Compound, Space group, Theory, Remark, Result
a-HfO2 with a Sb3W metal gate, -, ML-r2SCAN meta-GGA, a learned potential made the glass; this method failed a lab check, gate electrode EWF 4.7 eV
La4O5Br2, P21, ML-r2SCAN meta-GGA, -, electron effective mass m* 1.3 m₀
"P-62m TaN(10-10) on C2/c Ta2O5(100), fit 2", -, ML-r2SCAN+rVV10 with HSE06 band edges, this method failed a lab check, electron Schottky barrier 0.7 eV
iron (110)/zinc oxide (11−20) interface, -, ML-r2SCAN+rVV10 with HSE06 band edges, -, electron Schottky barrier -0.1 eV
rhenium (0001)/lanthanum oxychloride (001) interface, -, ML-r2SCAN+rVV10 with HSE06 band edges, -, electron Schottky barrier 1.7 eV
gallium (010)/Sr-ended strontium zirconate (010) interface, -, ML-r2SCAN+rVV10 with HSE06 band edges, -, electron Schottky barrier 1.5 eV
FeNb6Ta2, P-1, ML-r2SCAN meta-GGA, -, plasma frequency ω_p 4.5 eV
Cs3PTe3, C2/m, ML-r2SCAN+rVV10, -, electron effective mass m* 1.0 m₀